Machine-learning estimates, not calculations

cubic CoSi(111)/monoclinic Pt₆Si₅(001) was studied in estimated r²SCAN+rVV10, where its W_sep equals 3.97 J m⁻².
Pnma Nb2C(201) on R-3m MoB2(01-12) was studied in estimated r²SCAN+rVV10, where its W_sep equals 5.57 J m⁻².
C2/c Cu6Sn5(100) on C2/m NbTe2(20-1) was studied in estimated r²SCAN+rVV10, where its W_sep equals 0.73 J m⁻².
Within estimated r²SCAN+rVV10, Cd(0001) deposited on In₂O₃(011̄2) (corundum structure) (remark: this method failed a lab check: a work of adhesion's change between two substrates) is found to have a W_sep of 1.02 J m⁻².
rock-salt InTe(110)/cubic SrTiO₃(110) was studied in estimated r²SCAN+rVV10 (remark: this method failed a lab check: work of separation), where its W_sep equals 0.51 J m⁻².
Sc(0001) deposited on Mo₂N(101) (anti-anatase structure) was studied in estimated r²SCAN+rVV10 (remark: this method has passed no lab check, and failed one on pairs that react), where its W_sep equals 4.45 J m⁻².
Within estimated r²SCAN+rVV10, AgMg(110) deposited on GaPO₄(011̄2) (berlinite structure) (remark: this method failed a lab check: a work of adhesion's change between two substrates) is found to have a W_sep of 1.35 J m⁻².
Within estimated r²SCAN+rVV10, loellingite FeAs₂(101)/tetragonal PrOI(001) is found to have a W_sep of 0.35 J m⁻².
Within estimated r²SCAN+rVV10, CaCu5-type ThIr₅(0001)/rutile IrO₂(101) is found to have a W_sep of 3.96 J m⁻².
Within estimated r²SCAN+rVV10, α-W(111)/tetragonal Ga₂Te₅(101) (remark: this method failed a lab check: work of separation) is found to have a W_sep of 2.9 J m⁻².
monoclinic TiS₃(101̄)/cubic Tl₂PtCl₆(110) was studied in estimated r²SCAN+rVV10, where its W_sep equals 0.3 J m⁻².
Within estimated r²SCAN+rVV10, La(001) deposited on GeO₂(0001) (quartz structure) (remark: this method failed a lab check: a work of adhesion's change between two substrates) is found to have a W_sep of 2.23 J m⁻².
Within estimated r²SCAN+rVV10, Fd-3m LaNi2(100) on Ibam Ba2ZnBi2(010) (remark: this method failed a lab check: work of separation) is found to have a W_sep of 1.39 J m⁻².
R-3m YOF(0001) on P-3m1 MgI2(0001) was studied in estimated r²SCAN+rVV10, where its W_sep equals 0.21 J m⁻².
Within estimated r²SCAN+rVV10, tetragonal HfSiS(001)/InSe(0001) [P6₃/mmc] (remark: this method failed a lab check: work of separation) is found to have a W_sep of 0.29 J m⁻².
Within estimated r²SCAN+rVV10, Al₃Sc(111) deposited on ZnF₂(100) (rutile structure) (remark: this method has passed no lab check, and failed one on pairs that react) is found to have a W_sep of 1.17 J m⁻².
P63/mmc Be(0001) on P63/mmc Cr2AlC(0001) was studied in estimated r²SCAN+rVV10, where its W_sep equals 4.95 J m⁻².
orthorhombic Ca₃SiO(110)/rhombohedral MgPSe₃(0001) was studied in estimated r²SCAN+rVV10, where its W_sep equals 1.07 J m⁻².
Within estimated r²SCAN+rVV10, C49 ZrSi₂(001)/tetragonal SrO₂(001) (remark: this method failed a lab check: work of separation) is found to have a W_sep of 3.55 J m⁻².
α-Th(100)/α-Ta(100) was studied in estimated r²SCAN+rVV10, where its W_sep equals 3.14 J m⁻².
Within estimated r²SCAN+rVV10, Pm-3m TbZn(110) on P6/mmm YCu5(0001) is found to have a W_sep of 2.62 J m⁻².
Ccce AuSn4(001) on I4/mmm In(101) was studied in estimated r²SCAN+rVV10, where its W_sep equals 0.97 J m⁻².
cubic SrHg(111)/trigonal Ta₂C(011̄1) was studied in estimated r²SCAN+rVV10, where its W_sep equals 1.86 J m⁻².
Within estimated r²SCAN+rVV10, bcc Mo(110)/tetragonal InGaSb₂(100) [zincblende (110)] (remark: this method failed a lab check: work of separation) is found to have a W_sep of 2.55 J m⁻².
Within estimated r²SCAN+rVV10, RuAl(110) on In2O3(11−20) (corundum structure) (remark: this method failed a lab check: a work of adhesion's change between two substrates) is found to have a W_sep of 2.51 J m⁻².
Within estimated r²SCAN+rVV10, rhombohedral KDyS₂(101̄4)/cubic GaSb(110) is found to have a W_sep of 0.43 J m⁻².
Within estimated r²SCAN+rVV10, TaN(101̄0) [P6̄2m]/rocksaline MgMoN₂(0001) (remark: this method failed a lab check: work of separation) is found to have a W_sep of 3.99 J m⁻².
Within estimated r²SCAN+rVV10, Pm-3m MgPd(110) on P6/mmm MgB2(10-11) is found to have a W_sep of 2.45 J m⁻².
P42/m La2Pd2O5(100) on I41/a SrMoO4(101) was studied in estimated r²SCAN+rVV10, where its W_sep equals 1.25 J m⁻².
rock-salt InTe(110)/cubic BaZrO₃(110) was studied in estimated r²SCAN+rVV10 (remark: this method failed a lab check: work of separation), where its W_sep equals 1.1 J m⁻².
Within estimated r²SCAN+rVV10, Fm-3m Au(110) on P4132 Ta3Al2C(100) is found to have a W_sep of 3.68 J m⁻².
Within estimated r²SCAN+rVV10, R-3m Cs2O(0001) on I4/mmm Ba2PbO4(110) is found to have a W_sep of 0.49 J m⁻².